Sb2S2O11 in Cm | ML-hybrid DFT (HSE06) | estimated energy band gap: 3.74 eV
Cu6AmO8Cl in Fm-3m | ML-hybrid DFT (HSE06) | estimated energy band gap: 0.08 eV
Ag2AsS2 in Pc | ML-hybrid DFT (HSE06) | estimated energy band gap: 1.55 eV
K6Ce2Ta3NbO16 in P-3m1 | ML-hybrid DFT (HSE06) | estimated energy band gap: 2.08 eV
Cr4(P4O13)(PO4)(P2O7) in P-1 | ML-hybrid DFT (HSE06) | estimated energy band gap: 0.13 eV
RbCuF4 in P21/c | ML-hybrid DFT (HSE06) | estimated energy band gap: 3.47 eV
SrZr(AsO4)2 in C2/m | ML-hybrid DFT (HSE06) | estimated energy band gap: 5.56 eV
Li3Sc5Ta6Nb3Ga3N24 in P-1 | ML-hybrid DFT (HSE06) | estimated energy band gap: 1.72 eV
Cs2NaInF6 in Fm-3m | ML-hybrid DFT (HSE06) | estimated energy band gap: 7.76 eV
ZnGa2HfN4 in I-4 | ML-DD-r2SCANH with spin-orbit coupling | estimated energy band gap: 3.80 eV
RbTlMgSnTe4 in R3c | ML-hybrid DFT (HSE06) | estimated energy band gap: 1.41 eV
Ga3P3H8C9F in F222 | ML-hybrid DFT (HSE06) | estimated energy band gap: 3.01 eV
TbMo5ReSe2S6 in P1 | ML-hybrid DFT (HSE06) (remark: 4f levels left out) | estimated energy band gap: 1.59 eV
InSiS3 in Fddd | ML-hybrid DFT (HSE06) | estimated energy band gap: 2.27 eV
CaAcAl3O7 in Cmm2 | ML-hybrid DFT (HSE06) | estimated energy band gap: 5.88 eV
Sn12Ge8Te5Se15 in P3m1 | ML-DD-r2SCANH with spin-orbit coupling | estimated energy band gap: 0.39 eV
Y3ThN4 in Pm-3m | ML-hybrid DFT (HSE06) | estimated energy band gap: 0.00 eV
Os3O5 in P-1 | ML-hybrid DFT (HSE06) | estimated energy band gap: 0.06 eV
Rb4Np3PuS8 in R-3m | ML-hybrid DFT (HSE06) | estimated energy band gap: 1.29 eV
ScAlTe3 in C2/m | ML-HSE06+D3 | estimated energy band gap: 1.08 eV
FrK2Ag3Sb2 in R-3m | ML-hybrid DFT (HSE06) | estimated energy band gap: 1.58 eV
Bi4Te3 in R-3m | ML-hybrid DFT (HSE06) | estimated energy band gap: 0.00 eV
ZnAs2Br2 in R-3m | ML-hybrid DFT (HSE06) | estimated energy band gap: 1.87 eV
Cu2CdI4 in P-42m | ML-hybrid DFT (HSE06) | estimated energy band gap: 2.54 eV